Surrogate-model predictions

- α-Al2O3 in R-3c, 1NN complex of Y on the Al sublattice with the I-on-O substitution: ML-estimated HSE06 association energy for I_O(+3) + Y_Al(0) → I_O–Y_Al(+3) 0.98 eV
- BN in F-43m, Mg on B's site next to Mn on B's site: estimated HSE06 binding energy of the complex formed via Mg_B(-1) + Mn_B(+1) → Mg_B–Mn_B(0) 1.16 eV
- α-BeO, single Si atom replacing Be in the first coordination shell of Nb on the Be sublattice: ML-HSE06 binding energy of the complex formed via Nb_Be(-3) + Si_Be(-2) → Nb_Be–Si_Be(-5) 0.36 eV
- zinc-blende GaP, interstitial Li atom next to the In_Ga substitutional defect: ML-predicted HSE06 stabilization energy of the pair in In_Ga(0) + Li_i(+1) → In_Ga–Li_i(+1) 0.06 eV
- monoclinic ZrO2, nearest-neighbor pair of Si substituting for O and C replacing a Zr atom: ML-predicted HSE06 binding energy (Fermi level at the conduction band's bottom) 1.17 eV
- cubic BAs in F-43m, first-neighbour pair formed by one Ca atom in place of a host B atom and Li at a site normally held by B: ML-predicted HSE06 energy released by the reaction Ca_B(-1) + Li_B(-1) → Ca_B–Li_B(-2) 0.21 eV
- β-Ga2O3 in C2/m, Br on O's site next to Cu on Ga's site: ML-predicted HSE06 binding energy (positive if they attract) (between neutral defects) 3.63 eV
- zinc-blende GaAs in F-43m, first-neighbour pair formed by one Cl atom in an interstitial position and an extra K atom between lattice sites: ML-HSE06 complex binding energy for total charge +2 -0.04 eV
- wurtzite ZnO, Ba_Zn substitutional defect adjacent to C occupying one O site: ML-estimated HSE06 binding energy (positive if they attract) (Fermi level at the conduction band's bottom) -0.01 eV
- rutile GeO2 in P42/mnm, 1NN complex of one K atom in place of a host Ge atom with the Mn interstitial: estimated HSE06 binding energy, neutral complex from neutral partners 6.49 eV
- crystalline InGaZnO4, with Ga and Zn ordered in rows, Ti_Ga substitution next to substitutional Zr on the Ga sublattice: surrogate HSE06 binding energy with the Fermi level at mid-gap -0.16 eV
- tetragonal SrTiO3 in I4/mcm, In on Ti's site next to Zr on Sr's site: estimated HSE06 binding energy of the 0 complex 0.05 eV
- hafnon (HfSiO4), complex of C at a Hf site and C at a Si site: ML-predicted HSE06 binding energy (positive if they attract) (C_Hf(-2) + C_Si(-2) → C_Hf–C_Si(-4)) 1.5 eV
- polar orthorhombic HfO2, W on the Hf site paired with Y in place of one Hf atom: estimated HSE06 pair binding energy at total charge +1 0.48 eV
- silicon, F_Si-Ge_Si complex: ML-predicted HSE06 binding energy (positive if they attract) (F_Si(+3) + Ge_Si(0) → F_Si–Ge_Si(+3)) 0.26 eV
- alpha-GaN, Ga on N's site next to a vacancy of Ga: surrogate HSE06 binding energy for all-neutral constituents 6.47 eV
- 4H-SiC in P63mc, H substituting for C and As at a site normally held by Si on neighbouring sites: surrogate HSE06 binding energy of the -1 complex 2.05 eV
- ZnTe in F-43m, first-neighbour pair formed by substitutional In on the Zn site and the Ta-on-Zn substitution: ML-predicted HSE06 binding energy (positive if they attract) (In_Zn(+1) + Ta_Zn(+1) → In_Zn–Ta_Zn(+2)) -0.17 eV
- diamond-cubic Ge, single S atom replacing Ge with an interstitial C atom as its nearest neighbour: surrogate HSE06 binding energy (positive if they attract) (S_Ge(+1) + C_i(0) → S_Ge–C_i(+1)) 1.7 eV
- zinc-blende InP, B-on-In substitution as a nearest neighbour of substitutional S on the P site: ML-estimated HSE06 energy released by the reaction B_In(0) + S_P(+1) → B_In–S_P(+1) -0.06 eV
- β-Si3N4 in P63/m, Sc at a site normally held by Si adjacent to a single Re atom replacing Si: surrogate HSE06 binding energy (positive if they attract) (between neutral defects) 3.12 eV
- Hf0.5Zr0.5O2 in hafnia's polar orthorhombic form, with Hf and Zr in alternate (001) planes, single Ga atom replacing Hf next to La occupying one Hf site: surrogate HSE06 pair binding energy for a Fermi level at the host's own trapped hole's level 1.01 eV
- rutile SnO2 in P42/mnm, nearest-neighbour configuration of one Si atom in place of a host O atom and interstitial H: ML-estimated HSE06 fixed-charge binding energy for Si_O(0) + H_i(+1) → Si_O–H_i(+1) 0.7 eV
- orthorhombic Si2N2O, Y at a site normally held by Si and Mo on the Si sublattice on neighbouring sites: ML-estimated HSE06 pair binding energy (Mo_Si(-1) + Y_Si(-1) → Mo_Si–Y_Si(-2)) -0.33 eV